A fitted model's guesses

We ran ML-r²SCAN+rVV10 on BaCaCuTe3 (barium calcium copper telluride) (P21/m, No. 11) and found that its estimated band gap is 0.00 eV.